| crystal | space group | functional | compression modulus [GPa] |
|---|---|---|---|
| rhombohedral NO4Sm | R32 | ML-r2SCAN | 75 |
| rhombohedral Bi4CP3Sc8 | R-3m | ML-r2SCAN | 80 |
| trigonal Fe3Ge4Hg2MgPt2 | P-3m1 | ML-r2SCAN | 84 |
| monoclinic H2Mg4O9Zr2 | Cm | ML-r2SCAN | 108 |
| rhombohedral C2O6PbRb2 | R-3m | ML-r2SCAN | 45.6 |
| monoclinic Ge2MoO5 | P2_1/c | ML-r2SCAN | 15.3 |
| tetragonal AlReSi | P4/nmm | ML-r2SCAN | 229 |
| Ca3Au3Ga | C2/m | ML-r2SCAN | 57 |
| monoclinic InO3Ru | P2_1/c | ML-r2SCAN | 206 |
| monoclinic CuMn2 | C2/m | ML-r2SCAN | 101 |
| Y11Zn4Ag9Pd2 | Pc | ML-r2SCAN | 74 |
| cubic B4Rb3Si19 | P-43n | ML-r2SCAN | 86 |